Neural-network predictions for possibly hypothetical materials (not simulated directly)

Formula, Space group, Case, Functional, Diffusion energy barrier [eV]
argentous oxide, "Pn-3m, cubic", "silver vacancy hopping, ion charge: 1, path: the easiest", ML-r2SCAN on a learned potential's paths, 0.16
Ga1 O3 Sm1, "R-3c, rhombohedral", "oxygen vacancy hopping, ion charge: -2, path: the easiest", ML-r2SCAN on a learned potential's paths, 0.38
Mn2 O9 P2 Si1, "C2, monoclinic", "silicon vacancy hopping, ion charge: 2, path: the easiest", ML-r2SCAN+U on a learned potential's paths, 2.50
lead monoselenide, "Fm-3m, cubic", "migration of the selenium interstitial, path: the easiest", ML-r2SCAN on a learned potential's paths, 0.36
ordered Ga0.125In0.875N, "Cm, monoclinic", "nitrogen vacancy hopping, ion charge: -3, path: the easiest", ML-HSE06 on a learned potential's paths, 1.80
Cu1 Rh3 Sr2, "R-3m, rhombohedral", "migration of the copper interstitial, path: the easiest", ML-r2SCAN on a learned potential's paths, 0.51
La3YO6, Ia-3, "O migration by the vacancy mechanism, charge: -2, path: the easiest", ML-r2SCAN on a learned potential's paths, 0.77
Sb7 Ti1, "Im-3m, cubic", "antimony vacancy hopping, path: the easiest", ML-r2SCAN on a learned potential's paths, 0.42
Cu4 Ni8 Sr1 Y3, "P-6m2, hexagonal", "copper vacancy hopping, path: the easiest", ML-r2SCAN on a learned potential's paths, 1.05
Na2Zn2O3, C2/c, "Na migration by the interstitial mechanism, charge: 2, path: the easiest", ML-HSE06 on a learned potential's paths, 0.24
Sb17C3, Im-3m, "C migration by the interstitial mechanism, path: the easiest", ML-r2SCAN on a learned potential's paths, 1.19
Ac2InTe, Cmcm, "In migration by the interstitial mechanism, path: the easiest", ML-r2SCAN on a learned potential's paths, 0.59
lanthanum(III) molybdate, "P1, triclinic", "lanthanum vacancy hopping, ion charge: 3, path: the easiest", ML-r2SCAN on a learned potential's paths, 2.10
As3 Cs2 In2, "C2/m, monoclinic", "migration of the arsenic interstitial, path: the easiest", ML-r2SCAN+rVV10 on a learned potential's paths, 0.57
Hf1 O3 Pt1, "Amm2, orthorhombic", "platinum vacancy hopping, ion charge: 2, path: the easiest", ML-HSE06 on a learned potential's paths, 1.78
diruthenium trisilicide, "Pbcn, orthorhombic", "migration of the silicon interstitial, path: the easiest", ML-r2SCAN+rVV10 on a learned potential's paths, 0.90
Be2 Pd1 Ru1, "Pmma, orthorhombic", "beryllium vacancy hopping, path: the easiest", ML-r2SCAN on a learned potential's paths, 1.27
enargite Cu3AsS4, -, "copper vacancy hopping, ion charge: 1, path: the easiest", ML-HSE06 on a learned potential's paths, 0.81
Zn7NiO8, P4/mmm, "Zn migration by the vacancy mechanism, charge: 2, path: the easiest", ML-r2SCAN+U on a learned potential's paths, 1.03
Cs1 Gd1 S4 Si1, "P212121, orthorhombic", "migration of the silicon interstitial, ion charge: 3, path: the easiest", ML-HSE06 on a learned potential's paths, 0.69
CoRh5S8, F-43m, "Rh migration by the interstitial mechanism, charge: 2, path: the easiest", ML-HSE06 on a learned potential's paths, 0.64
ordered Ba0.75Sr0.25TiO3, "I4mm, tetragonal", "barium vacancy hopping, ion charge: 2, path: the easiest", ML-r2SCAN on a learned potential's paths, 4.52
C10H8CdN2O2S2, "P21/c, monoclinic", "cadmium vacancy hopping, ion charge: 3, path: the easiest", ML-r2SCAN on a learned potential's paths, 1.20
CsCr3S3, P63/m, "Cs migration by the interstitial mechanism, charge: 3, path: the easiest", ML-HSE06 on a learned potential's paths, 0.63
Rb2Mg10TlHg5I33, P1, "Tl migration by the interstitial mechanism, charge: 1, path: the easiest", ML-HSE06 on a learned potential's paths, 0.52
strontium monoxide, "Fm-3m, cubic", "strontium vacancy hopping, ion charge: 2, path: the easiest", ML-r2SCAN on a learned potential's paths, 1.79
SrCrC, P4/nmm, "Cr migration by the interstitial mechanism, path: the easiest", ML-r2SCAN on a learned potential's paths, 1.06
Ag2 Ge1 Mn1 S4, "I-42m, tetragonal", "silver vacancy hopping, ion charge: 1, path: the easiest", ML-r2SCAN on a learned potential's paths, 0.51
vanadium(IV) carbide, "Cmcm, orthorhombic", "migration of the carbon interstitial, path: the easiest", ML-r2SCAN on a learned potential's paths, 0.80
Ba2 F2 Se3 Sn1, "Pnma, orthorhombic", "migration of the fluorine interstitial, ion charge: 2, path: the easiest", ML-HSE06 on a learned potential's paths, 0.41
Cr1 Fe1 La3 S7, "P63, hexagonal", "iron vacancy hopping, ion charge: 2, path: the easiest", ML-r2SCAN on a learned potential's paths, 0.79
CaZrN2, P63/mmc, "Ca migration by the vacancy mechanism, charge: 2, path: the easiest", ML-HSE06 on a learned potential's paths, 1.61